Properties predicted by machine learning (not first-principles results).

According to ML-r2SCAN+rVV10, a face-centered cubic Al(111)/cubic SrTiO3(110) stack has a shortest film–substrate distance of 1.8 Å.